Predictions of a model fitted to DFT for real and hypothetical materials (not simulated directly):

ML-DFT (r2SCAN) run on cubic VCdCu (F-43m), neutral Vac_{Cd} center, Cd-rich limit finished: formation enthalpy = 1.30 eV
ML-DFT (r2SCAN) run on orthorhombic Zr4SiN2 (Cmcm), neutral V_{N} center, N-rich limit finished: formation enthalpy = 3.88 eV
ML-DFT (r2SCAN) run on LiIn3S5 (Pbam) (remark: without LO-TO splitting) finished: top zone-centre optical mode = 387 1/cm
ML-r2SCAN+rVV10 run on triclinic Cs6Te5Pb9O16 (P-1) finished: estimated band gap = 2.02 eV
ML-DFT (r2SCAN) run on non-crystalline (Al2O3)0.357(SiO2)0.45(La2O3)0.194 (remark: a learned potential made the glass) finished: estimated E_gap (incl. tail states) = 4.32 eV
ML-r2SCAN+rVV10 with HSE06 band edges run on Au(001) coating on spinel-type ZnAl2O4(001) finished: n-type barrier height = 2.98 eV
ML-r2SCAN with HSE06's shift run on amorphous Ge45Te28Zr27 oxide (remark: a learned potential made the glass; this method failed a lab check) finished: estimated optical gap E_opt from Tauc extrapolation = 4.33 eV
ML-DFT (r2SCAN) run on NaPdSe (F-43m) finished: ΔE_f = -0.56 eV atom⁻¹